Output of a DFT surrogate for real and hypothetical materials.

We ran ML-DFT (r2SCAN) on the (111) surface of Heusler HoPd2Sn and found that its work function is 4.62 eV. We ran ML-DFT (r2SCAN) on the (110) surface of ZrPdCu (space group #107) and found that its work function is 4.16 eV. We ran ML-r2SCAN+rVV10 on the (013) surface of La5SbSe4 (space group #71) and found that its work function is 2.59 eV. When the (010) surface of ZrVB3 (space group Cmcm) is calculated with ML-DFT (r2SCAN), the work function is 3.80 eV. When the (11-21) surface of CdTa3S6 (space group #182) is calculated with ML-DFT (r2SCAN), the work function is 4.76 eV. When the (010) surface of ZnP3O9 (space group #9) is calculated with ML-DFT (r2SCAN), the work function is 7.14 eV. When the (010) surface of Hg2PoSe (space group #65) is calculated with ML-r2SCAN+rVV10, the work function is 4.90 eV. We ran ML-DFT (r2SCAN) on the (301) surface of HfVTc (space group #74) and found that its work function is 3.76 eV.